# Surrogate-model predictions (not first-principles results)

ML-DFT-HSE06 run on Bi2RhInO6 (R3) finished: estimated band gap = 2.73 eV
ML-DFT-HSE06 run on Cs2RbAs9 (I-4m2) finished: estimated band gap = 1.94 eV
ML-r2SCAN+U run on GaAlVF6 (P312), at 300 K finished: isotopically pure κph = 1.39 W m-1 K-1
ML-DFT-r2SCAN run on Ba2DyRuO6 (P2_1/c) finished: bulk modulus = 147 GPa
ML-DFT-r2SCAN run on InBi in contact with AlN(000-1) finished: interfacial energy = 1.94 J m-2
ML-DFT-r2SCAN run on Sr3CaSe4 (Cmmm) finished: electronic dielectric constant = 4.79
ML-r2SCAN+rVV10 run on In(101)/orthorhombic perovskite-structured CaTiO3(001) (remark: this method failed a lab check) finished: work of separation = 0.60 J m-2
ML-r2SCAN+rVV10 run on Re(0001)/Co2Si-structured Ni2Si(210) (remark: this method failed a lab check) finished: work of separation = 4.59 J m-2
ML-r2SCAN+rVV10 run on 1L GaSe on an As(01-12) electrode finished: work of adhesion W_adh for rigid separation = 0.30 J m-2
ML-DFT-HSE06 run on H10B2N2 (Pc), (010) surface, from the bulk band edges finished: VBM depth below vacuum = 7.89 eV
ML-r2SCAN+rVV10 with HSE06 band edges run on 1L MoSe2 on a Pd(111) electrode (remark: this method failed a lab check) finished: n-type Schottky barrier height = 1.01 eV
ML-DFT-r2SCAN run on Ca9Ge2S8 (R3m), (11-20) surface finished: surface energy σ = 0.77 J m-2
ML-r2SCAN+rVV10 with HSE06 band edges run on ThOS(001) [P4/nmm]/ScNbO4(110) [P2/c] heterojunction finished: valence-band offset (ThOS minus ScNbO4) = 1.93 eV
ML-DFT-PBEsol run on Mg2Zr6N9 (Cmc2_1), (010) surface finished: surface energy σ = 1.41 J m-2
ML-r2SCAN+rVV10 run on monolayer GeSe on Fe(110) finished: work of adhesion W_adh for rigid separation = 3.29 J m-2
ML-r2SCAN+rVV10 run on a-Mo4Te9Se87 (at.%) (remark: a learned potential made the glass) finished: mass per unit volume = 4.42 g/cm3